Read every value below as a machine-learned estimate of what the stated method would give, not as a calculation or measurement. Some random noise has been added.

Evaluating the binding energy (positive if they attract) (between neutral defects) for a defect pair of a vanadium interstitial defect and vanadium incorporated on the Ti sublattice in rutile (titanium dioxide) with ML-predicted HSE gives about 0.58 eV.
Note on a complex of a vacant titanium site and the molybdenum interstitial (Va_Ti–Moᵢ) in anatase (titanium dioxide): binding energy (positive if they attract) (between neutral defects) with ML-predicted HSE is about 9.21 eV.
Here the dopant segregation energy (best interface site relative to the semiconductor interior, negative if the interface is preferred) for interstitial Na where Nb (bcc) meets SiGe(100) (remark: an idealized interface) is given by ML-predicted r²SCAN as -0.83 eV.
At the ML-predicted HSE level, the binding energy (positive if they attract) (between neutral defects) for the complex formed by Al in an interstitial position and Co in an interstitial position in diamond cubic Si (Fd-3m) is 1.6 eV.
We consider the Ag–Sc complex (Ag_i–Sc_i) in hafnium(IV) oxide (Pca21, no. 29), for which the ML-predicted HSE binding energy (positive if they attract) (between neutral defects) is 0.5 eV.
Estimated impurity-modified work of separation for the interface between Pb(001) and Mo<sub>2</sub>C(111) (ζ-Fe2N structure) containing Cl at a dose of 6.8e14 cm^-2 (remark: not checked against measurements) (ML-predicted r²SCAN): 0.1 J m⁻².
We consider Co at an interstitial site next to a substitutional Mn atom in diamond cubic silicon (Fd-3m, cubic), for which the ML-predicted HSE association energy (isolated defects minus complex) for neutral defects is 2.0 eV.
